Sr2Sc2Te5 (Immm), Te on the Sc site | ML-r²SCAN with HSE06 band edges (remark: further charges may be stable) | acceptor level (0/-1) above E_v: 0.45 eV
Cs2PdAgI5 (P4/mmm) | ML-r2SCAN meta-GGA | B_0: 15.5 GPa
amorphous Ti91Co9 oxynitride with 24% N | ML-r2SCAN meta-GGA (remark: a learned potential made the glass) | static k value: 33.7
NdOCl(001) [P4/nmm]/ZrSi(010) [Cmcm] | ML-r²SCAN+rVV10 (remark: this method failed a lab check) | work of separation (WoS): 0.55 J/m2
LiCu2O4 (P2/m), at 300 K | ML-r²SCAN+U | isotopically pure lattice thermal conductivity: 11.8 W/m-K
graphite/ML α-In2Se3 (octahedral In down) junction | ML-r²SCAN+rVV10 | unrelaxed W_sep: 0.32 J/m2
In0.875Al0.125As0.1875P0.8125–InP heterointerface on a (001) InP substrate | ML-HSE06 + SOC (remark: this method failed a lab check) | conduction band step from the first layer to the second layer: -0.08 eV
SrAgAsO4 (Cmcm), C incorporated on the As sublattice | ML-DD-RSH-CAM (remark: further charges may be stable) | acceptor level (0/-1) above E_v: 2.44 eV
HgGa2Al2 (R-3m), (10-14) surface | ML-r2SCAN meta-GGA | surface energy per unit area: 0.47 J/m2
amorphous Ta0.5Hf0.46Si0.04Ox | ML-r2SCAN meta-GGA (remark: a learned potential made the glass) | static k value: 17.4
InSn(ZnBi4)Bi2 (P1) | ML-r²SCAN+U+rVV10 | B_0: 37.4 GPa
ZrH on InAs(110) | ML-r2SCAN meta-GGA | interfacial energy per unit area (γ_int): -0.48 J/m2
VRh3 on SiGe(110) | ML-r2SCAN meta-GGA | interfacial energy per unit area (γ_int): -0.73 J/m2
CH3N2ORb (Pbca), (110) surface | ML-r²SCAN+rVV10 | ionization potential (IP): 4.75 eV
amorphous Ge50Te42S8 | ML-r²SCAN+D3 (remark: a learned potential made the glass) | predicted E_g (without band tails): 1.04 eV
β-AlxIn1−xGaO3 (x = 0.5)–β-Al0.25In0.25Ga1.5O3 heterointerface on a (001) β-Al0.25In0.25Ga1.5O3 substrate | an ML model of a dielectric-dependent hybrid + SOC (remark: this method failed a lab check) | conduction band step from the first layer to the second layer: 0.02 eV